Estimated by a model fitted to DFT

ML-predicted HSE06 predicts that O at an interstitial site complexed with a substitutional Sn atom in cubic diamond (C) has a binding energy of the complex (positive = bound) for Sn_C^{×} + O_i′′ → (Sn_C–O_i)′′ of 1.41 eV.
ML-predicted HSE06 gives a Zn-site vacancy complexed with substitutional Te on the O site in monoclinic InGaZnO4 in P2/m (chemically ordered alloy) a binding energy of the complex (positive = bound) for Te_O^{•••} + V_Zn^{•} → (Te_O–V_Zn)^{••••} of 4.98 eV.
surrogate HSE06 gives F at an interstitial site complexed with substitutional La on the Ga site in alpha-GaN a binding energy of the complex (positive = bound) for La_Ga^{•} + F_i^{•} → (La_Ga–F_i)^{••} of 0.5 eV.
estimated HSE06 gives Li at an interstitial site complexed with substitutional P on the Si site in α-quartz SiO2 a binding energy of the complex (positive = bound) for P_Si′ + Li_i^{•} → (P_Si–Li_i)^{×} of 2.1 eV.
ML-estimated HSE06 gives Ag on Zn's site next to Hf on Zn's site in zinc-blende ZnS in F-43m a binding energy of the complex (positive = bound) for Ag_Zn′ + Hf_Zn^{•} → (Ag_Zn–Hf_Zn)^{×} of 0.57 eV.
ML-HSE06 predicts that Ca on In's site next to Ge on In's site in bixbyite In2O3 in Ia-3 has a binding energy of the complex (positive = bound) for neutral defects of 2.54 eV.
ML-HSE06 gives substitutional S on the P site complexed with substitutional As on the In site in zinc-blende InP a binding energy of the complex (positive = bound) for neutral defects of 0.71 eV.
ML-predicted HSE06 predicts that a Sn-site vacancy complexed with substitutional C on the O site in cassiterite (SnO2) has a binding energy of the complex (positive = bound) for EF at the CBM of 4.58 eV.
estimated HSE06 predicts that Zr on the O site complexed with substitutional La on the Zr site in monoclinic HfZrO4 in Pc (chemically ordered alloy) has a binding energy of the complex (positive = bound) for La_Zr′ + Zr_O′ → (La_Zr–Zr_O)′′ of 0.34 eV.
ML-HSE06 gives Lu on Hf's site next to Ti on Hf's site in HfO2 in Pca21 a binding energy of the complex (positive = bound) for Lu_Hf^{×} + Ti_Hf^{•} → (Lu_Hf–Ti_Hf)^{•} of 0.31 eV.
estimated HSE06 predicts that Ge on Sc's site next to Si on O's site in cubic Sc2O3 in Ia-3 has a binding energy of the complex (positive = bound) for Ge_Sc^{•} + Si_O^{••} → (Ge_Sc–Si_O)^{•••} of 1.98 eV.
estimated HSE06 gives As on Si's site next to interstitial Cu in diamond cubic Si in Fd-3m a binding energy of the complex (positive = bound) for As_Si^{•} + Cu_i^{×} + e⁻ → (As_Si–Cu_i)^{×} of 0.43 eV.
ML-HSE06 gives N at an interstitial site complexed with substitutional Be on the Zn site in wurtzite ZnO in P63mc a binding energy of the complex (positive = bound) for EF at the VBM of 0.98 eV.
ML-predicted HSE06 gives N at an interstitial site complexed with a substitutional Sn atom in diamond-cubic Ge in Fd-3m a binding energy of the complex (positive = bound) for EF at the VBM of 0.22 eV.
ML-HSE06 gives substitutional La on the Y site complexed with substitutional Be on the Y site in cubic Y2O3 a binding energy of the complex (positive = bound) for Be_Y^{•} + La_Y^{×} → (Be_Y–La_Y)^{•} of 0.52 eV.
ML-estimated HSE06 predicts that O at an interstitial site complexed with substitutional Ba on the Mo site in molybdenite (MoS2) in P63/mmc has a binding energy of the complex (positive = bound) for EF at the VBM of 0.75 eV.